Surrogate-model predictions

crystal	symmetry	case	functional	result
copper(I) oxide	Pn-3m	tellurium-strontium pair (Te$_\text{O}$–Sr$_\text{Cu}$)	ML-HSE06	pair binding energy (> 0 is attractive) for Fermi level at the valence band maximum 0 eV
cubic BAs	F-43m	W on B's site next to interstitial Na	ML-predicted HSE06	pair binding energy (> 0 is attractive) for Fermi level in the middle of the gap 0.05 eV
bixbyite indium(III) oxide	Ia-3	oxygen-beryllium pair (O$_\text{i}$–Be$_\text{In}$)	surrogate HSE06	pair binding energy (> 0 is attractive) for Be$_\text{In}^{0}$ + O$_\text{i}^{0}$ → (Be$_\text{In}$-O$_\text{i}$)$^{0}$ 1.43 eV
wurtzite gallium(III) nitride	-	sodium-manganese pair (Na$_\text{Ga}$–Mn$_\text{Ga}$)	surrogate HSE06	pair binding energy (> 0 is attractive) for Mn$_\text{Ga}^{+1}$ + Na$_\text{Ga}^{0}$ → (Mn$_\text{Ga}$-Na$_\text{Ga}$)$^{+1}$ 1.35 eV
α-quartz silicon dioxide	-	hydrogen-copper pair (H$_\text{i}$–Cu$_\text{i}$)	ML-HSE06	pair binding energy (> 0 is attractive) for Fermi level in the middle of the gap -0.15 eV
2H-tungsten diselenide	P6$_{3}$/mmc	carbon-scandium pair (C$_\text{i}$–Sc$_\text{W}$)	ML-predicted HSE06	pair binding energy (> 0 is attractive) for neutral defects 3.16 eV
h-BN	P63/mmc	C on N's site next to Si on B's site	ML-HSE06	pair binding energy (> 0 is attractive) for C$_\text{N}^{-1}$ + Si$_\text{B}^{-1}$ → (C$_\text{N}$-Si$_\text{B}$)$^{-2}$ -0.38 eV
rock-salt magnesia	-	oxygen–magnesium divacancy (V$_\text{O}$–V$_\text{Mg}$)	ML-predicted HSE06	pair binding energy (> 0 is attractive) for V$_\text{Mg}^{-2}$ + V$_\text{O}^{+1}$ → (V$_\text{Mg}$-V$_\text{O}$)$^{-1}$ 1.29 eV
baddeleyite-type hafnia	-	tin-boron pair (Sn$_\text{Hf}$–B$_\text{Hf}$)	surrogate HSE06	pair binding energy (> 0 is attractive) for Fermi level in the middle of the gap 0.27 eV
diamond-cubic germanium	-	carbon-nitrogen pair (C$_\text{i}$–N$_\text{Ge}$)	surrogate HSE06	pair binding energy (> 0 is attractive) for N$_\text{Ge}^{0}$ + C$_\text{i}^{0}$ → (N$_\text{Ge}$-C$_\text{i}$)$^{0}$ 2.71 eV
rutile GeO2	P42/mnm	B on Ge's site next to Hf on Ge's site	estimated HSE06	pair binding energy (> 0 is attractive) for B$_\text{Ge}^{0}$ + Hf$_\text{Ge}^{0}$ → (B$_\text{Ge}$-Hf$_\text{Ge}$)$^{0}$ 0.42 eV
CuAu-I ordered In$_{0.5}$Ga$_{0.5}$As	P-4m2	rhenium-iron pair (Re$_\text{Ga}$–Fe$_\text{In}$), ordered mixed crystal	ML-HSE06	pair binding energy (> 0 is attractive) for neutral defects 0.44 eV
3C-SiC	F-43m	Al on C's site next to interstitial Cu	ML-HSE06	pair binding energy (> 0 is attractive) for Al$_\text{C}^{0}$ + Cu$_\text{i}^{+1}$ → (Al$_\text{C}$-Cu$_\text{i}$)$^{+1}$ 0.77 eV
zinc-blende SiGe	F-43m	Al on Ge's site next to Ta on Si's site, an ordered alloy	ML-predicted HSE06	pair binding energy (> 0 is attractive) for Al$_\text{Ge}^{-1}$ + Ta$_\text{Si}^{+1}$ → (Al$_\text{Ge}$-Ta$_\text{Si}$)$^{0}$ 0.55 eV
c-silicon	-	cobalt-palladium pair (Co$_\text{i}$–Pd$_\text{Si}$)	ML-HSE06	pair binding energy (> 0 is attractive) for Fermi level at the valence band maximum 0.19 eV
zinc-blende CdTe	F-43m	Be on Cd's site next to Sc on Cd's site	ML-predicted HSE06	pair binding energy (> 0 is attractive) for Be$_\text{Cd}^{0}$ + Sc$_\text{Cd}^{+1}$ → (Be$_\text{Cd}$-Sc$_\text{Cd}$)$^{+1}$ 0.05 eV
α-Al2O3	R-3c	Mg on Al's site next to interstitial Mn	estimated HSE06	pair binding energy (> 0 is attractive) for Mg$_\text{Al}^{-1}$ + Mn$_\text{i}^{+2}$ → (Mg$_\text{Al}$-Mn$_\text{i}$)$^{+1}$ 1.16 eV
B4 zinc(II) oxide	-	germanium-cadmium pair (Ge$_\text{Zn}$–Cd$_\text{Zn}$)	ML-HSE06	pair binding energy (> 0 is attractive) for Cd$_\text{Zn}^{0}$ + Ge$_\text{Zn}^{+1}$ → (Cd$_\text{Zn}$-Ge$_\text{Zn}$)$^{+1}$ 0.15 eV
beta-silicon nitride	-	titanium-tin pair (Ti$_\text{Si}$–Sn$_\text{Si}$)	ML-estimated HSE06	pair binding energy (> 0 is attractive) for Sn$_\text{Si}^{0}$ + Ti$_\text{Si}^{0}$ → (Sn$_\text{Si}$-Ti$_\text{Si}$)$^{0}$ -0.02 eV
IGZO	P2/m	zirconium-tungsten pair (Zr$_\text{Zn}$–W$_\text{In}$), ordered mixed crystal	estimated HSE06	pair binding energy (> 0 is attractive) for W$_\text{In}^{+3}$ + Zr$_\text{Zn}^{+2}$ → (W$_\text{In}$-Zr$_\text{Zn}$)$^{+5}$ -1.39 eV
2H-molybdenum disulphide	-	lithium-iron pair (Li$_\text{i}$–Fe$_\text{i}$)	ML-HSE06	pair binding energy (> 0 is attractive) for Fe$_\text{i}^{+2}$ + Li$_\text{i}^{+1}$ → (Fe$_\text{i}$-Li$_\text{i}$)$^{+3}$ -0.64 eV
wurtzite AlN	P63mc	C on N's site next to interstitial N	surrogate HSE06	pair binding energy (> 0 is attractive) for Fermi level at the valence band maximum 2.25 eV
monoclinic ZrO2	P21/c	B on Zr's site next to W on Zr's site	ML-HSE06	pair binding energy (> 0 is attractive) for B$_\text{Zr}^{0}$ + W$_\text{Zr}^{+2}$ → (B$_\text{Zr}$-W$_\text{Zr}$)$^{+2}$ 0.59 eV
alpha-stannous oxide	P4/nmm	oxygen-strontium pair (O$_\text{i}$–Sr$_\text{Sn}$)	ML-predicted HSE06	pair binding energy (> 0 is attractive) for neutral defects 0.43 eV